Estimated by a model fitted to DFT

Formula & Space group & Case & Method & Pair binding energy (neutral defects, positive = bound) [eV] \\
\hline
InGaZnO$_{4}$ & P2/m & pair made of H in an interstitial position and a substitutional K impurity at the Ga site, ordered alloy & estimated hybrid DFT (HSE06) & 2.97 \\